Rough figures, taken from calculations and perturbed at random

At the approximate HSE06 level, a nearest-neighbor Ti_Hf–Ca_Hf pair in monoclinic HfO2 (remark: the host may rearrange around Ca_Hf–Ti_Hf(+1); the host may rearrange around Ca_Hf–Ti_Hf(0)) shows a (0/+) defect level below the bottom of the conduction band of 4.71 eV. According to approximate HSE06, a nearest-neighbor Li_Ga–Fe_Ga pair in alpha-GaN has a binding energy (Fe_Ga× + Li_Ga• -> (Fe_Ga-Li_Ga)•, positive if bound) of 0.14 eV. According to approximate HSE06, a nearest-neighbor Sc_Zr–C_O pair in monoclinic ZrO2 has a binding energy (C_O′′ + Sc_Zr′ -> (C_O-Sc_Zr)′′′, positive if bound) of -0.52 eV. According to approximate HSE06, a nearest-neighbor V_Al–Ga_Al pair in alpha-Al2O3 (remark: Ga_Al–v_Al can rearrange into a lower defect; v_Al can rearrange into a lower defect) has a binding energy (Ga_Al× + V_Al′′ -> (Ga_Al-V_Al)′′, positive if bound) of 0.17 eV. According to approximate HSE06, Be on Al's site next to C on N's site in wurtzite AlN in P63mc has a binding energy (Be_Al× + C_N× -> (Be_Al-C_N)×, positive if bound) of 0.88 eV. According to approximate HSE06, Cu on Ga's site next to Sn on Ga's site in zinc-blende GaAs in F-43m has a binding energy (Cu_Ga′′ + Sn_Ga• -> (Cu_Ga-Sn_Ga)′, positive if bound) of 1.06 eV. According to approximate r2SCAN, P migration by the interstitial mechanism in Ga2O3 in C2/m (β-phase, charge +5) (remark: In r2SCAN a form with the displaced host atom further from the guest, or the host further rearranged, lies up to 0.2 eV below the lowest compact form) has a [0 1 0] migration barrier of 2.41 eV. According to approximate HSE06, a nearest-neighbor V_Si–B_Si pair in 4H-SiC (remark: B_Si–v_Si(0) can rearrange into a lower defect; B_Si–v_Si can rearrange into a lower defect; v_Si can rearrange into a lower defect) has a binding energy (B_Si× + V_Si× -> (B_Si-V_Si)×, positive if bound) of 0.83 eV.